Rough figures, taken from calculations and perturbed at random

According to approximate HSE06, Lu on Hf's site next to Ti on Hf's site in monoclinic HfO2 in P21/c has a pairing energy ((Lu_Hf-Ti_Hf)′′ from Lu_Hf′ + Ti_Hf′, > 0 is attractive) of -0.13 eV.